* La8Ge3Te4V [R-3m]: ML-r2SCAN+rVV10 plasma frequency 1.37 eV